La4Si2TeN2 [C2/m] by ML-r2SCAN+rVV10 => cohesive energy per atom with spin-orbit coupling (SOC) 5.58 eV per atom
Ca2Au5Si [I4mm] by ML-r2SCAN meta-GGA => cohesive energy per atom with spin-orbit coupling (SOC) 3.87 eV per atom
Nb4AuC2Ga [P-6m2] by ML-r2SCAN meta-GGA => cohesive energy per atom with spin-orbit coupling (SOC) 6.45 eV per atom
Cu3MnTe2Se2 [Cmm2] by ML-r2SCAN+rVV10 => cohesive energy per atom with spin-orbit coupling (SOC) 3.39 eV per atom
LaAuOMo [P212121] by ML-r2SCAN+rVV10 => cohesive energy per atom with spin-orbit coupling (SOC) 5.75 eV per atom
SrRu2Sn [P63/mmc] by ML-r2SCAN meta-GGA => cohesive energy per atom with spin-orbit coupling (SOC) 4.42 eV per atom
MoPt5Au4 [P4/mmm] by ML-r2SCAN meta-GGA => cohesive energy per atom with spin-orbit coupling (SOC) 4.67 eV per atom
CaMg7Si8O24 [P1] by ML-r2SCAN meta-GGA => cohesive energy per atom with spin-orbit coupling (SOC) 6.07 eV per atom
MnPdPtGa [I-4m2] by ML-r2SCAN meta-GGA => cohesive energy per atom with spin-orbit coupling (SOC) 4.45 eV per atom
GaTa3Se8 [P63mc] by ML-r2SCAN meta-GGA => cohesive energy per atom with spin-orbit coupling (SOC) 4.58 eV per atom
La3Sc3PtAu2 [P-62m] by ML-r2SCAN meta-GGA => cohesive energy per atom with spin-orbit coupling (SOC) 4.74 eV per atom
TiFeIr4Ga2 [P4/mmm] by ML-r2SCAN meta-GGA => cohesive energy per atom with spin-orbit coupling (SOC) 5.66 eV per atom
AgCr2S4 [C2/m] by ML-r2SCAN meta-GGA => cohesive energy per atom with spin-orbit coupling (SOC) 3.80 eV per atom
TaZnPd5Pt [P-4m2] by ML-r2SCAN meta-GGA => cohesive energy per atom with spin-orbit coupling (SOC) 4.83 eV per atom
Al3Sn8AsIr8 [P4/mmm] by ML-r2SCAN meta-GGA => cohesive energy per atom with spin-orbit coupling (SOC) 4.78 eV per atom
Rb2SrSnBr6 [P21/c] by ML-r2SCAN+rVV10 => cohesive energy per atom with spin-orbit coupling (SOC) 3.25 eV per atom
PtCrTe4 [P2/m] by ML-r2SCAN+rVV10 => cohesive energy per atom with spin-orbit coupling (SOC) 3.43 eV per atom
CrAu7Ge2 [C2/c] by ML-r2SCAN meta-GGA => cohesive energy per atom with spin-orbit coupling (SOC) 3.59 eV per atom
SrAuSn6 [P4/mmm] by ML-r2SCAN meta-GGA => cohesive energy per atom with spin-orbit coupling (SOC) 3.07 eV per atom
Cs5Ba2Sr2NiAs14 [P-3m1] by ML-r2SCAN+rVV10 => cohesive energy per atom with spin-orbit coupling (SOC) 3.26 eV per atom
Hf4AuGeC2 [P-6m2] by ML-r2SCAN meta-GGA => cohesive energy per atom with spin-orbit coupling (SOC) 6.72 eV per atom
K3Na2TlBr6 [C2/m] by ML-r2SCAN+rVV10 => cohesive energy per atom with spin-orbit coupling (SOC) 2.94 eV per atom
Ba12Mg2In3Bi16 [P-3] by ML-r2SCAN+rVV10 => cohesive energy per atom with spin-orbit coupling (SOC) 3.02 eV per atom
Se16H8Br2N2O2 [P21/c] by ML-r2SCAN+rVV10 => cohesive energy per atom with spin-orbit coupling (SOC) 2.85 eV per atom